These calculated values have been blurred a little, so none is exact

crystal, symmetry, system, theory, remark, result
β-Ga2O3, C2/m, Hf on Ga's site next to Li on Ga's site, approximate DFT-HSE06, -, binding energy (positive if they attract) (Hf_Ga(+1) + Li_Ga(-2) → Hf_Ga–Li_Ga(-1)) 1.24 eV
hexagonal GeO2, -, v_{Ge}-v_{O}, approximate DFT-HSE06, v_Ge–v_O can rearrange into a lower defect; v_Ge can rearrange into a lower defect, binding energy (positive if they attract) (v_Ge(0) + v_O(+1) → v_Ge–v_O(+1)) 4.37 eV
wurtzite ZnO, P63mc, Cu on Zn's site next to Sn on Zn's site, approximate DFT-HSE06, -, binding energy (positive if they attract) (between neutral defects) 0.82 eV
B3 AlAs, -, Be_{Al}-Te_{As}, approximate DFT-HSE06, -, binding energy (positive if they attract) (Fermi level at the conduction band's bottom) 0.89 eV
zinc blende Si0.5Ge0.5, -, "B_{Ge}-Sb_{Si}, an ordered alloy", approximate DFT-HSE06, -, binding energy (positive if they attract) (Fermi level at the valence band's top) 0.67 eV
w-AlN, -, Zn_{Al}-Zn_{Al}, approximate DFT-HSE06, -, binding energy (positive if they attract) (between neutral defects) 0.51 eV
monoclinic HfO2, P2_1/c, La_{Hf}-La_{Hf}, approximate DFT-HSE06, the host may rearrange around La_Hf–La_Hf(+1); a lower state of La_Hf–La_Hf(+1) may be missing; the host may rearrange around La_Hf(+2), binding energy (positive if they attract) (Fermi level at the host's own trapped hole's level) 0.69 eV
wurtzite GaN, -, F_{N}-Mn_{Ga}, approximate DFT-HSE06, -, binding energy (positive if they attract) (Fermi level at the conduction band's bottom) 0.81 eV
monoclinic ZrO2, -, Si_{Zr}-O_{i}, approximate DFT-HSE06, the host may rearrange around Si_Zr–O_i(+2), binding energy (positive if they attract) (Si_Zr(0) + O_i(+2) → Si_Zr–O_i(+2)) 1.43 eV
calcium fluoride (CaF2), Fm-3m, v_{Ca}-F_{i}, approximate DFT-HSE06, -, binding energy (positive if they attract) (v_Ca(-1) + F_i(0) → v_Ca–F_i(-1)) 1.32 eV
HfSiO4, I41/amd, P on Si's site next to interstitial H, approximate DFT-HSE06, -, binding energy (positive if they attract) (P_Si(-1) + H_i(-1) → P_Si–H_i(-2)) 0.18 eV
diamond cubic Si, -, S_{Si}-F_{i}, approximate DFT-HSE06, -, binding energy (positive if they attract) (S_Si(+1) + F_i(-1) → S_Si–F_i(0)) 1.88 eV